Within ML-r²SCAN, the (1 0 1) face of Mg-Zn-In-Co compound MgZnIn2Co3 (space group #99) is found to have an electron work function of 4.00 eV.

Within an ML model of a dielectric-dependent hybrid + spin-orbit coupling, the NaTaxSb1−xO3 (x = 0.25)–SrZrO3 heterointerface, coherently strained to (001)-oriented SrTiO3 (remark: this method failed a lab check) is found to have a band offset VBM(NaTa0.25Sb0.75O3) − VBM(SrZrO3) of -0.33 eV.

Zr4SiN2 (space group Cmcm) was studied in ML-r²SCAN, where its resistivity ρ at 300 K equals 63 μΩ-cm.

Within ML-DD-RSH-CAM, Cr on Se's site in SeO2 (space group C2/c) (remark: further charges may be stable) is found to have an acceptor level (0/-1) above E_v of 2.23 eV.

monolayer ZrSe2 on Os(10-10) was studied in ML-r2SCAN+rVV10, where its work of separation without relaxation equals 1.67 J m-2.

Mg7Sb (magnesium antimonide) (space group #38) was studied in ML-r²SCAN, where its predicted E_gap equals 0.00 eV.

Nb3Te4 on a Si(100) substrate was studied in ML-r2SCAN with HSE06 band edges (remark: this method failed a lab check), where its n-type SBH equals 0.45 eV.

the BiAlxLu1−xO3 (x = 0.5)–KxAg1−xNbO3 (x = 0.5) heterointerface, coherently strained to (001)-oriented SrTiO3 was studied in an ML model of a dielectric-dependent hybrid + spin-orbit coupling (remark: this method failed a lab check), where its band offset CBM(K0.5Ag0.5NbO3) − CBM(BiAl0.5Lu0.5O3) equals -1.03 eV.

Within ML-r2SCAN, from the Fermi surface, Ba2GdCdO6 (barium gadolinium cadmium oxide) (space group #225) is found to have an average plasma frequency ω_p of 2.39 eV.

the Cu-Pt compound Cu7Pt (space group #123) was studied in ML-r²SCAN (remark: without LO-TO splitting), where its highest phonon wavenumber at q = 0 (without LO–TO splitting) equals 254 1/cm.

crystalline Ir3RuN4 on top of HfO2 was studied in ML-r²SCAN (remark: a learned potential made the glass; this method failed a lab check), where its effective metal work function equals 4.73 eV.

Al7ZnIn7Ag (space group P-6m2) was studied in ML-r²SCAN, where its resistivity ρ at 300 K equals 12.3 μΩ-cm.

Within ML-r2SCAN+rVV10, NaScSn2Cl8 (sodium scandium tin chloride) (space group #10) is found to have a predicted E_gap of 2.68 eV.

Within ML-DD-r2SCANH with spin-orbit coupling, Fr4GeTe4 (space group #9) is found to have a predicted E_gap of 2.31 eV.

melt-quenched amorphous Ga11Ge4S85 was studied in ML-r2SCAN+D3 (remark: a learned potential made the glass), where its predicted gap without tail states equals 1.88 eV.

The (0 1 0) face of LaB2C (space group #55) was studied in ML-r²SCAN, where its γ_surf equals 1.53 J m-2.

The (010) surface of Ag6Ga5Al (space group C2/m) was studied in ML-r²SCAN, where its electron work function equals 4.46 eV.

Within ML-r2SCAN with HSE06 band edges, As on O's site in Zn2(Te2O5)(TeO3) (space group P-1) (in the growth that favours it most) (remark: further charges may be stable) is found to have a midgap formation energy of 4.16 eV.

NiSi64 (space group P-43m) was studied in ML-HSE, where its predicted E_gap equals 0.83 eV.

non-crystalline Te0.5Ge0.22Sn0.15Se0.13 was studied in ML-r2SCAN+rVV10 (remark: a learned potential made the glass), where its mass density ρ_m equals 5.53 g/cm³.

Within ML-HSE, non-crystalline Ge0.96La0.04O1.98 (remark: a learned potential made the glass) is found to have a predicted band gap including tail states of 4.79 eV.

Within ML-r²SCAN, the (1 0 1) face of Ag2MgSiS4 (space group #82) (from the bulk band edges) is found to have an ionization potential of 6.07 eV.

Within ML-r2SCAN, quasi-harmonic to first order, zinc orthosilicate phase II is found to have an average linear CTE at 300 K (r2SCAN) of 2.0 ×10⁻⁶ K⁻¹.

Within ML-r²SCAN, the Y-Mg-Pt compound Y3Mg2Pt3 (space group #193) is found to have a plasma energy of 2.88 eV.

Within ML-r²SCAN, the Ba-Sr-Mg compound Ba2SrMg (space group #99) is found to have a formation enthalpy of -0.01 eV atom⁻¹.

Within an ML model of a learned potential, non-crystalline silicon tantalum oxynitride (Si0.55Ta0.45O1.113N0.742) is found to have a ρ_mass of 5.14 g/cm³.

Within ML-HSE06 on a learned potential's paths, Be migration by the vacancy mechanism in CdBeTe2 (space group Pmc21) (charge: 2, path: the easiest) is found to have a migration barrier E_m of 1.29 eV.

Ga in dilute solid solution in body-centered cubic molybdenum was studied in ML-r²SCAN, where its impurity solution energy relative to its pure element equals -0.22 eV.

a MoP(10-10) [P-6m2]/Y2C3(110) [I-43d] stack was studied in ML-r2SCAN+rVV10 (remark: this method failed a lab check), where its work of separation per unit area equals 2.58 J m-2.

ordered Ga0.25In0.75P (space group #215) was studied in ML-r²SCAN, where its α_V/3 at 300 K equals 5.2 ×10⁻⁶ K⁻¹.

Cs2GaInTe4 (cesium gallium indium telluride) (space group #5) was studied in ML-r2SCAN+rVV10, where its shear modulus equals 6.6 GPa.

Within ML-r2SCAN+D3, non-crystalline S0.52As0.29Te0.1Si0.09 (remark: a learned potential made the glass) is found to have an energy of formation of -0.18 eV atom⁻¹.